Estimates for ideal, clean interfaces

surrogate r2SCAN+rVV10 gives the Pm-3m SmRh (110)/I4_1/amd ZrSiO4 (110) interface (remark: this method failed a lab check: work of separation) a work of separation of 1.7 J m-2.
surrogate r2SCAN+rVV10 gives P63/mmc Be(10-11) on I4/mcm TlInTe2(110) (remark: this method failed a lab check: work of separation) a work of separation of 1 J m-2.
surrogate r2SCAN+rVV10 predicts that the I4_1/amd Mo2N (001)/P6_3/mmc SrCuAs (10-10) interface (remark: this method failed a lab check: work of separation) has a work of separation of 1.7 J m-2.
surrogate r2SCAN+rVV10 gives P-3m1 Ag2F(01-11) on Pnma Mg2SiO4(101) (remark: this method failed a lab check: work of separation) a work of separation of 1.4 J m-2.
surrogate r2SCAN+rVV10 gives the Fd-3m LaNi2 (111)/Fm-3m KCl (110) interface (remark: this method failed a lab check: work of separation) a work of separation of 0.4 J m-2.
surrogate r2SCAN+rVV10 predicts that the Im-3m W (110)/Fm-3m Pt (111) interface has a work of separation of 5.8 J m-2.
surrogate r2SCAN+rVV10 gives the Pm-3m MgPd (110)/Fm-3m Ac (111) interface a work of separation of 2 J m-2.
surrogate r2SCAN+rVV10 gives the Fm-3m Pd (100)/Cmcm FeAl6 (111) interface a work of separation of 4.7 J m-2.
surrogate r2SCAN+rVV10 predicts that the P4/nmm AgLaOS (102)/P4/nmm Bi2OS2 (001) interface has a work of separation of 0.8 J m-2.
surrogate r2SCAN+rVV10 predicts that the I4_1md NbAs (101)/P6/mmm AlB2 (0001) interface has a work of separation of 2.8 J m-2.
surrogate r2SCAN+rVV10 predicts that the F-43m NbRuSb (100)/P4/nmm BaZrN2 (001) interface has a work of separation of 1.8 J m-2.
surrogate r2SCAN+rVV10 predicts that the Fm-3m Rh (100)/C2/m Pt3Si (11-1) interface has a work of separation of 4.3 J m-2.
surrogate r2SCAN+rVV10 gives the P4_2/nmc ZrO2 (100)/P-3m1 SrZn2P2 (0001) interface a work of separation of 1.2 J m-2.
surrogate r2SCAN+rVV10 predicts that Imma Ca3GeO(011) on P-3m1 MgCl2(0001) has a work of separation of 0.3 J m-2.
surrogate r2SCAN+rVV10 gives the Pnma ZrGe (110)/P4/nmm LaOBr (001) interface (remark: this method failed a lab check: work of separation) a work of separation of 0.5 J m-2.
surrogate r2SCAN+rVV10 predicts that the R-3m Sb2Te3 (0001)/P6_3mc ZnS (0001)A interface has a work of separation of 0.4 J m-2.